Estimates for ideal, clean interfaces

With ML-r²SCAN+rVV10, we obtain for Ni$_{3}$P (100) on top of SnF$_{3}$ (100) (remark: this method failed a lab check: work of separation) an ideal work of separation of 0.8 J m-2.

Calculations on Fm-3m Al(100) on Fm-3m NaBr(100) with ML-r²SCAN+rVV10 (remark: this method failed a lab check: work of separation) yield an ideal work of separation of 0.27 J m-2.

With ML-r²SCAN+rVV10, we obtain for Pnma TlAgTe(001) on P-3m1 ZrS2(0001) an ideal work of separation of 0.28 J m-2.

With ML-r²SCAN+rVV10, we obtain for VH$_{2}$ (111) on top of Al (110) an ideal work of separation of 1.52 J m-2.